Machine-learning estimates, not calculations

With ML-r2SCAN+rVV10, we obtain for Co2FeAl(111) (Fm-3m)/Ag2F(01-11) (P-3m1) an interface separation energy of 2.29 J m-2.
With ML-r2SCAN+rVV10, we obtain for Fm-3m Ni(100) on I4/mmm VNi3(112) an interface separation energy of 4.97 J m-2.